# Neural-network predictions for real and hypothetical materials (not calculations)

mercuric sulfide (HgS) (space group P3221), substitutional Li impurity at the Hg site | ML-DD-RSH-CAM (remark: further charges may be stable) | charge-state transition level (0/1-) referenced to the VBM 0.7 eV
Rb2AgNbS4 (space group Fddd), substitutional N impurity at the S site | ML-HSE06 (remark: further charges may be stable) | charge-state transition level (0/1-) referenced to the VBM 1.1 eV